# Learned estimates of DFT results for materials that may not exist

Q: What does ML-DFT (r2SCAN) give for Ba4 F19 Mg6 (I23)?
A: The Debye temperature of the mean phonon frequency is 475 K.

Task: estimate the ML-r2SCAN+rVV10 result for amorphous Si22B65N13 (2.292 g/cc) (remark: a learned potential made the glass).
Answer: mean bond length 1.849 Å